Calculated results with some random noise added

monoclinic HfO2 (space group P21/c), one Nb atom in place of a host Hf atom directly beside one Sn atom in place of a host Hf atom
functional: approximate HSE06
binding energy (positive if they attract) (Nb_Hf(+1) + Sn_Hf(0) → Nb_Hf–Sn_Hf(+1)): -0.07 eV

Si, Co in interstitial configuration in charge state 0, diamond-cubic, unpaired electrons: 1
functional: approximate r2SCAN
long-range migration barrier (in all three dimensions): 0.37 eV

Hf0.5Zr0.5O2 in hafnia's polar orthorhombic form, with Hf and Zr in alternate (001) planes, O vacancy in the first coordination shell of Al substituting for Hf
functional: approximate HSE06
defect-pair binding energy for Al_Hf(-1) + v_O(+2) → Al_Hf–v_O(+1): 1.47 eV

wurtzite GaN, Zn substituting for Ga with In at a site normally held by Ga as its nearest neighbour
functional: approximate HSE06
stabilization energy of the pair in In_Ga(0) + Zn_Ga(-1) → In_Ga–Zn_Ga(-1): -0.42 eV